Estimated by a model fitted to DFT

Formula; Method; Work of separation [J/m²]
ZrPtGe (001) on a dimolybdenum nitride (100) substrate; ML-predicted r²SCAN+rVV10; 3.3
P4/mmm NbIr(110) on Cmcm ZrSi(001); ML-predicted r²SCAN+rVV10; 3.8
molybdenum phosphide (10-11) on a trititanium aluminide (10-10) substrate; ML-predicted r²SCAN+rVV10; 4.4
LaRu2 (110) on a Ti2GaN (0001) substrate; ML-predicted r²SCAN+rVV10; 4.6